Estimates for ideal, clean interfaces

compound, method, remark, result
Nb4O5(201) grown on ε-GaSe(0001), surrogate r2SCAN+rVV10, this method failed a lab check: work of separation, interface separation energy 0.47 J m⁻²
RuO2(100) grown on Cu3Au(100), surrogate r2SCAN+rVV10, -, interface separation energy 2.16 J m⁻²
SrCl2(111) grown on BaCu2Se2(001), surrogate r2SCAN+rVV10, -, interface separation energy 0.47 J m⁻²
Os(0001) on B-ended YB2(0001) (aluminium diboride structure), surrogate r2SCAN+rVV10, "this method has passed no lab check, and failed one on pairs that react", work of interfacial separation per unit area 5.91 J m⁻²